# Learned estimates of DFT results for known or invented materials (not simulated directly)

According to ML-r²SCAN, La6Hf4Al8In5 (P4/m) has a mean interband ε2 from 800 to 2500 nm of 36.3.

At the ML-r²SCAN level, Pt4Ga4In2Y3Ca2 (P-3m1) shows a mean interband ε2 from 800 to 2500 nm of 34.0.

According to ML-r²SCAN, Ti5HoC5 (C2/m) has a mean interband ε2 from 800 to 2500 nm of 21.6.

According to ML-r²SCAN, InTaZr2N4 (I-42m) has a mean interband ε2 from 800 to 2500 nm of 23.5.

According to ML-r²SCAN, ScFeCu4Al2 (P4/mmm) has a mean interband ε2 from 800 to 2500 nm of 34.8.

According to ML-r²SCAN, Pt5PdBa6 (Cmmm) has a mean interband ε2 from 800 to 2500 nm of 9.0.

According to ML-r²SCAN, SrTa2AlN2 (R-3m) has a mean interband ε2 from 800 to 2500 nm of 18.1.

According to ML-r²SCAN, Zr3Pd4P4 (Immm) has a mean interband ε2 from 800 to 2500 nm of 29.9.

At the ML-r²SCAN level, CuAuTi4 (P4/mmm) shows a mean interband ε2 from 800 to 2500 nm of 38.4.

At the ML-r²SCAN level, Os3ReBaSi4 (C2/m) shows a mean interband ε2 from 800 to 2500 nm of 20.4.

According to ML-r²SCAN, Mg7La (Immm) has a mean interband ε2 from 800 to 2500 nm of 54.6.

According to ML-r²SCAN, CaSiGa4 (Amm2) has a mean interband ε2 from 800 to 2500 nm of 49.1.

According to ML-r²SCAN, Ga8Ni4Sr (I4/mmm) has a mean interband ε2 from 800 to 2500 nm of 41.6.

According to ML-r²SCAN, HfY2N3 (P63/mmc) has a mean interband ε2 from 800 to 2500 nm of 13.2.

According to ML-r²SCAN+rVV10, 1T-IrTe2 has a mean interband ε2 from 800 to 2500 nm of 20.3.

At the ML-r²SCAN level, La2In4Au3Ga (P-4m2) shows a mean interband ε2 from 800 to 2500 nm of 30.4.

According to ML-r²SCAN, In3Ti6Zr6Sb (Pmmm) has a mean interband ε2 from 800 to 2500 nm of 40.7.

According to ML-r²SCAN, Pd5Mn (P-62m) has a mean interband ε2 from 800 to 2500 nm of 43.8.

At the ML-r²SCAN level, Sr2MgSi2 (Cmmm) shows a mean interband ε2 from 800 to 2500 nm of 13.0.

According to ML-r²SCAN, Zr2P (P42/mnm) has a mean interband ε2 from 800 to 2500 nm of 32.3.

At the ML-r²SCAN level, BaAs2H2 (P-3m1) shows a mean interband ε2 from 800 to 2500 nm of 4.1.

According to ML-r²SCAN, Y2Ag3ZnSe6 (C2/m) has a mean interband ε2 from 800 to 2500 nm of 5.6.

At the ML-r²SCAN level, TiZrCu2 (P4/mmm) shows a mean interband ε2 from 800 to 2500 nm of 39.6.

According to ML-r²SCAN, MgPt2Ga2 (P-421m) has a mean interband ε2 from 800 to 2500 nm of 40.6.